Machine-learning estimates for possibly hypothetical materials (not first-principles results):

Crystal	Space group	Case	Method	Remark	Result
rhombohedral Sc2Rh3Y2	R3m, No. 160	-	ML-DFT (r2SCAN)	-	K0 104 GPa
Fd-3m ZrMo2(110) on I4/mmm Rb2HgO2(001), fit 2	-	-	ML-r²SCAN+rVV10	this method failed a lab check	work per unit area to separate the interface into two free surfaces 2.45 J m-2
Pmmn TaNi3(001) on I4/mmm Sr2PbO4(001)	-	-	ML-r²SCAN+rVV10 with HSE06 band edges	this method failed a lab check	electron injection barrier -0.29 eV
cubic Si13Rh16	I-43m, No. 217	(1 1 0) face	ML-BEEF-vdW, on RPBE's structures	-	energy of adsorption Ead of sulfur at the BEEF-vdW level -1.28 eV
orthorhombic K3(NO3)2(N3)	Cmc2_1, No. 36	v_K migration, ion charge: 1, path: the easiest	ML-r²SCAN on a learned potential's paths	-	activation energy for migration 0.44 eV
hexagonal Ti6C4As	P-6m2, No. 187	(0001) face	ML-DFT (r2SCAN)	-	WF 5.01 eV
Pm-3m SrTiO3(100) on I-42d CuGaS2(110)	-	-	ML-r²SCAN+rVV10	this method failed a lab check	work per unit area to separate the interface into two free surfaces 0.85 J m-2
NaSbO3/YAl0.25In0.75O3 on LSAT(001)	-	-	an ML model of a dielectric-dependent hybrid + SOC	this method failed a lab check	conduction band lineup (YAl0.25In0.75O3 measured from NaSbO3) 2.75 eV